Calculated results with some random noise added

Calculations on Ba on Zr's site in monoclinic ZrO2 (P21/c) with approximate HSE06 (remark: the host may rearrange around Ba_Zr(0)) yield a 0/-2 thermodynamic level (from VBM) of 0.95 eV.
Calculations on substitutional aluminum on the hafnium sublattice paired with a N_O substitution in HfO2 (Pca21) with approximate HSE06 (remark: Al_Hf–N_O(+4) has rearranged away from the named sites) yield a +4/+3 charge-state transition energy above the VBM of 1.02 eV.
Calculations on substitutional Al on the Si site directly beside a single Ga atom replacing Si in α-quartz SiO2 with approximate HSE06 yield a 0/-1 thermodynamic level (from VBM) of 1.47 eV.
With approximate HSE06, we obtain for Hf at an Al site in θ-Al2O3 a thermodynamic 0/-1 level above the valence band of 5.96 eV.